Calculated results with some random noise added

| Crystal | System | Functional | Remark | Result |
|---|---|---|---|---|
| wurtzite AlN | nearest-neighbor pair of C in place of one N atom and a B atom occupying an Al site | approximate HSE06 | B_Al–C_N(+5) has rearranged away from the named sites; B_Al–C_N(+5) may not be converged; C_N(+4) may not be converged | energy released by the reaction B_Al(+1) + C_N(+4) → B_Al–C_N(+5) 3.14 eV |
| polar orthorhombic HfO2 | Ti substituting for Hf beside N substituting for O | approximate HSE06 | - | ε(-2/-3) referenced to the valence band edge 5.04 eV |
| monoclinic ZrO2 | one Al atom in place of a host Zr atom paired with Sc at a site normally held by Zr at nearest-neighbour distance | approximate HSE06 | the host may rearrange around Al_Zr–Sc_Zr(0) | E(0/-2) − E_VBM 1.44 eV |
| α-Al2O3 | Y on Al's site next to a vacancy of Al | approximate HSE06 | Y_Al–v_Al can rearrange into a lower defect | transition level above valence band (0/-1) 1.26 eV |
| β-Ga2O3 | Li at a Ga site beside Li in place of one Ga atom | approximate HSE06 | - | binding energy of the 0 complex 1.97 eV |